Machine-learning estimates, not calculations

Task: estimate the ML-r2SCAN+rVV10 result for trigonal SrSb$_{2}$O$_{6}$(10-12) with a fcc Au(100) overlayer (remark: this method failed a lab check: work of separation).
Answer: work of separation 0.87 J/m²

Task: estimate the ML-r2SCAN+rVV10 result for cubic TiIr$_{3}$(110) with a hexagonal Cr$_{2}$AlC(0001) overlayer.
Answer: work of separation 5.54 J/m²

Task: estimate the ML-r2SCAN+rVV10 result for orthorhombic In$_{4}$Se$_{3}$(100) with a cubic LaZn(100) overlayer (remark: this method failed a lab check: work of separation).
Answer: work of separation 2.27 J/m²

Q: What does ML-r2SCAN+rVV10 give for Pm-3m ScPd3(110) on Pm-3m TbMg(100)?
A: The work of separation is 3.8 J/m².